According to ML-r2SCAN, trigonal Ti4MnNb12In (space group P-3) has a predicted band gap of 0.00 eV.

According to ML-r2SCAN+rVV10, monoclinic Pb2InNpBr8 (space group P2/m) has a predicted band gap of 1.49 eV.